Estimates for ideal, clean interfaces

{"compound": "I4/mmm Sr3Ti2O7(001) on Fd-3m Ge(110)", "method": "ML-r2SCAN+rVV10", "ideal work of separation [J m-2]": 0.77}